Q: What does ML-r2SCAN give for the (010) surface of Pt5La4 (P21/m)?
A: The work function is 3.08 eV.

Q: What does ML-r2SCAN+rVV10 with HSE06 band edges give for the cubic Yb(100)/cubic ZnS(100) interface, lattice match 2 (remark: this method failed a lab check)?
A: The electron barrier is 1.10 eV.

Q: What does ML-HSE06+SOC give for Al0.625In0.375P/In0.6875Al0.3125As0.0625P0.9375, coherently strained to (001)-oriented GaAs (remark: this method failed a lab check)?
A: The hole barrier from the first layer into the second is -0.28 eV.

Task: estimate the ML-r2SCAN result for Ba2CaFe2O6 (I4/mmm).
Answer: hole mass 1.11 m_e

Task: estimate the ML-r2SCAN result for the (11-20) face of GeSiSn (R-3m, No. 166).
Answer: work function 4.61 eV

Q: What does an ML model of a dielectric-dependent hybrid+SOC give for β-Al0.75In0.5Ga0.75O3/β-Ga0.75Al1.25O3, coherently strained to (−201)-oriented β-AlIn0.25Ga0.75O3 (remark: this method failed a lab check)?
A: The hole barrier from the first layer into the second is 0.61 eV.

Q: What does ML-r2SCAN+rVV10 with HSE06 band edges give for tetragonal MgGeP2(110) grown on rhombohedral CuAlO2(01-12)?
A: The valence offset (film less substrate) is 0.73 eV.

Task: estimate the ML-r2SCAN+rVV10 result for a-As7Sb11Te68Se14 (at.%) (remark: a learned potential made the glass).
Answer: formation energy 0.06 eV/atom

Task: estimate the ML-r2SCAN+rVV10 result for Ga3PtBi5 (P63/mcm).
Answer: energy of formation 0.01 eV/atom

Q: What does ML-r2SCAN+rVV10 give for UTi2S6 (P-31m, No. 162)?
A: The hole mass is 1.46 m_e.

Q: What does ML-r2SCAN give for Si3Sn/amorphous SiO2 (remark: a learned potential made the glass; this method failed a lab check)?
A: The effective work function is 4.09 eV.

Q: What does ML-r2SCAN+rVV10 give for Cs6Zn3Sn2GeTe12 (Pban, No. 50)?
A: The bulk modulus is 17.6 GPa.

Q: What does ML-r2SCAN give for crystalline Zr on amorphous HfSiO4 (remark: a learned potential made the glass; this method failed a lab check)?
A: The effective work function is 3.91 eV.

Q: What does ML-r2SCAN+rVV10 give for the (100) surface of Mg3ZnHgSeS4 (I-4m2) (from the bulk band edges)?
A: The ionization energy is 6.03 eV.

Q: What does ML-r2SCAN and r2SCAN+rVV10 give for Rb6ZnS4 (P63mc, No. 186)?
A: The static permittivity is 7.1.

Task: estimate the ML-r2SCAN result for amorphous Zn45Ta42Ge13 oxide (remark: a learned potential made the glass).
Answer: static dielectric constant 15.2